Surrogate-model predictions

ML-estimated r2SCAN+rVV10 predicts that a hexagonal LiPd(10-11)/rhombohedral B13C2(0001) stack has a work of separation (WoS) of 3.53 J m-2.
ML-estimated r2SCAN+rVV10 predicts that an orthorhombic CaBr2(110)/orthorhombic Te2SO7(010) stack has a work of separation (WoS) of 0.24 J m-2.
ML-estimated r2SCAN+rVV10 predicts that I41/a BaAu2O4(110) on P63/mmc Na3As(10-10) has a work of separation (WoS) of 1.74 J m-2.
ML-estimated r2SCAN+rVV10 gives CoSi2(110) with a Ce(001) overlayer (remark: this method has passed no lab check, and failed one on pairs that react) an interfacial cleavage energy of 3.78 J m-2.
ML-estimated r2SCAN+rVV10 gives zinc blende-structured BN(110) with a Zn(0001) overlayer (remark: this method failed its lab check) an interfacial cleavage energy of 0.62 J m-2.
ML-estimated r2SCAN+rVV10 gives a tetragonal PbTiO3(100)/rhombohedral NaLuS2(10-14) stack a work of separation (WoS) of 1.64 J m-2.
ML-estimated r2SCAN+rVV10 predicts that a delafossite PtCoO2(0001)/trigonal GeO2(10-11) stack (remark: this method failed a lab check: work of separation) has a work of separation (WoS) of 3.92 J m-2.
ML-estimated r2SCAN+rVV10 gives a hexagonal MnSb(10-10)/cubic HfRu(100) stack a work of separation (WoS) of 2.95 J m-2.
ML-estimated r2SCAN+rVV10 gives an orthorhombic CrB(021)/hexagonal perovskite Ba5Ta4O15(0001) stack (remark: this method failed a lab check: work of separation) a work of separation (WoS) of 0.59 J m-2.
ML-estimated r2SCAN+rVV10 gives a monoclinic Te2O5(001)/orthorhombic KO(111) stack a work of separation (WoS) of 0.56 J m-2.
ML-estimated r2SCAN+rVV10 predicts that a D0a Cu3Al(021)/face-centered cubic Au(100) stack has a work of separation (WoS) of 2.76 J m-2.
ML-estimated r2SCAN+rVV10 gives a tetragonal Pd4Se(100)/palmierite-type Ba3V2O8(01-12) stack (remark: this method failed a lab check: work of separation) a work of separation (WoS) of 0.92 J m-2.
ML-estimated r2SCAN+rVV10 predicts that Cmcm FeAl6(001) on I4/mmm Bi2O2Se(101) (remark: this method failed a lab check: work of separation) has a work of separation (WoS) of 1.73 J m-2.
ML-estimated r2SCAN+rVV10 gives a cubic PbTiO3(100)/tetragonal Cu2HgGeS4(001) stack a work of separation (WoS) of 0.91 J m-2.
ML-estimated r2SCAN+rVV10 predicts that an AlB2-type YbSi2(11-21)/monoclinic Cu2GeSe3(010) stack (remark: this method failed a lab check: work of separation) has a work of separation (WoS) of 1.33 J m-2.
ML-estimated r2SCAN+rVV10 gives a hexagonal Ru7B3(0001)/rhombohedral Bi4Se3(0001) stack a work of separation (WoS) of 2.63 J m-2.